Neural-network predictions for known or invented materials

URhAl (space group C222) / ML-r2SCAN meta-GGA / ρλ product along the best axis 36 ×10⁻¹⁶ Ω m²
Fr2Cd3Te4 (space group Ibam) / ML-r2SCAN+rVV10 shifted to the HSE06 gap / direct absorption onset at α = 1 μm⁻¹ 2.5 eV